Compound	Symmetry	Case	Method	Formation enthalpy [eV]
triclinic Cr$_{7}$Nd$_{8}$SbO$_{24}$	P-1	Vac$_\text{Nd}$[0], Nd-rich conditions	ML-r²SCAN	6.4